Machine-learning estimates, not calculations

Mo3Si(100) with a Re(0001) overlayer; ML-estimated r2SCAN+rVV10; work of separation 5.13 J m⁻²